Surrogate-model predictions

formula	space group	system	theory	Fermi-level-dependent binding energy at the valence band's top [eV]
2H-WS2	P63/mmc	cobalt interstitial beside a calcium atom occupying a tungsten site	ML-predicted HSE06	0.71